# Estimates from a network trained on simulations for materials that may not exist (not calculations)

With ML-r2SCAN meta-GGA, we obtain for La4Ru2Sn [P1] a plasma energy ħω_p of 1.21 eV.
Calculations on Rb2Se [No. 225] with ML-r2SCAN meta-GGA yield a B_0 of 15.3 GPa.
With ML-HSE06 hybrid DFT, we obtain for oxygen-site fluorine in HfCa6O8 [No. 225] (remark: further charges may be stable) a (1+/0) defect level above the top of the valence band of 5.58 eV.
Calculations on BaK4I6 [No. 15] with ML-r2SCAN+rVV10 yield a predicted electronic band gap of 4.40 eV.
Calculations on phosphorus-site selenium in Al2CaBa2P4 [No. 12] with ML-HSE06 hybrid DFT (remark: further charges may be stable) yield a (1+/0) defect level above the top of the valence band of 1.02 eV.
With ML-BEEF-vdW, on RPBE's structures, we obtain for a (100)-oriented surface of Ru4Fe3Ge [No. 123] an adsorption energy ΔE_H calculated with the BEEF-vdW functional of -0.58 eV.
With ML-r2SCAN meta-GGA, we obtain for a neutral barium monovacancy in ZnLa2BaSe5 [No. 140] (under barium-rich conditions) a defect formation enthalpy ΔH_f of 6.66 eV.
Calculations on Cu2CoTi3Sb6O24 [No. 1] with ML-r2SCAN+U yield a B_0 of 169 GPa.